Surrogate-model predictions

When the Cd_{Hf}-B_{Hf} complex in monoclinic ordered Hf0.5Zr0.5O2 in Pc (an ordered alloy) is calculated with ML-HSE06, the binding energy E_b (neutral pair from neutral constituents, positive = bound) is 1.27 eV.
We ran estimated HSE06 on Cl on O's site next to Y on Cu's site in Cu2O in Pn-3m and found that its binding energy E_b (n-type limit, E_F = E_c, positive = bound) is -0.02 eV.
When the nitrogen–vacancy pair moving on the silicon sublattice in 3C-silicon carbide in F-43m (q=+1) is calculated with ML-estimated r²SCAN, the migration barrier is 6.7 eV.
We ran ML-HSE06 on the Mo_{Sn}-Mo_{Sn} complex in cassiterite (stannic oxide) and found that its binding energy E_b ((Mo_{Sn}-Mo_{Sn})^2+ from Mo_{Sn}^+ + Mo_{Sn}^+, positive = bound) is 0.16 eV.
We ran ML-HSE06 on the Ni_{Ca}-Na_{Ca} complex in cubic CaF2 (calcium fluoride) in Fm-3m and found that its binding energy E_b (neutral pair from neutral constituents, positive = bound) is 0.91 eV.
When the Ta_{In}-C_{O} complex in bixbyite indium sesquioxide in Ia-3 is calculated with ML-predicted HSE06, the binding energy E_b (E_F = E_v + E_g/2, positive = bound) is -2.77 eV.
We ran ML-HSE06 on the C_{i}-Na_{Si} complex in zircon-type hafnium orthosilicate and found that its binding energy E_b ((Na_{Si}-C_{i})^- from Na_{Si}^3- + C_{i}^2+, positive = bound) is 4.06 eV.
We ran ML-predicted HSE06 on the vanadium interstitial next to a platinum substitutional in c-silicon and found that its binding energy E_b ((Pt_{Si}-vanadium_{i})^+ from Pt_{Si}^0 + vanadium_{i}^+, positive = bound) is 1.24 eV.